At the ML-r²SCAN level, Ca9Y6Ge20Os4Ru6 (Pc) shows a reflectance at a wavelength of 450 nm of 44.6 %. At the ML-r²SCAN level, Os2SiB2 (I4/mmm) shows an interband imaginary permittivity ε″ at 0.75 eV of 8.6. At the ML-r²SCAN+rVV10 level, monoclinic ZrS3 (001) grown on cubic AlP (110) shows a shortest nearest-neighbor distance across the interface of 2.62 angstrom. According to ML-r²SCAN+rVV10 with HSE06 band edges, the cubic YMg (110)/orthorhombic Ta3N5 (001) interface (remark: this method failed a lab check) has a p-type SBH of 2.17 eV. At the ML-r²SCAN+U+rVV10 shifted to the HSE06 gap level, MnScCl6 (C2) shows a real part of the refractive index for E ∥ c at 589 nm of 2.07. At the ML-r²SCAN+U level, YCo(BO3)2 (C2/c) shows a spacing between the uppermost valence band and the next one of like spin of 0.025 eV. According to ML-r²SCAN+rVV10, Zr4SiTe4 (Pbam) has a longitudinal wave velocity of 3.51 km s⁻¹. According to ML-HSE06, C15H15IrN2O4 (Cc) has a predicted band gap with SOC of 3.05 eV. At the ML-r²SCAN level, Ba4OF6 (P42/nmc) shows an electron effective mass in the ab plane of 0.60 m0. At the ML-r²SCAN level, Ti2Cr2C3 (C2/m) shows an unscreened plasma energy of the conduction electrons of 2.67 eV. At the ML-r²SCAN+U shifted to the HSE06 gap level, MgMoF6 (C2/m) shows an ideal solar cell efficiency for a 0.5 μm thick absorber with direct absorption only of 1.2 %. According to ML-r²SCAN shifted to the HSE06 gap, Ga2Ge2O7 (P21/c) has a direct contribution to the absorption coefficient at 589 nm of 0.0 per μm. At the ML-r²SCAN level, Ga3Mg (P4/mmm) shows a Poisson's coefficient ν of 0.412. According to ML-r²SCAN, La5ScS6 (C2/m) has a largest principal plasma frequency of 5.08 eV. At the ML-r²SCAN level, a neutral gallium vacancy defect (Vac(Ga)) in NbGaAl2 (I-4m2) (Ga-rich regime) shows a total magnetic moment change ΔM of 0.00 μB. At the ML-r²SCAN level, Sr2Rh4AuHf3 (P-4m2) shows a shear wave velocity of 1.85 km s⁻¹.